Estimated by a model fitted to DFT

{"compound": "Im-3m V(100) on I-43d Y2C3(100)", "method": "ML-estimated r2SCAN+rVV10", "work of separation [J/m²]": 3.3}
{"compound": "film of cubic ScPt (110) on cubic CsF (100)", "method": "ML-estimated r2SCAN+rVV10", "remark": "this method failed a lab check: work of separation", "work of separation [J/m²]": 0.71}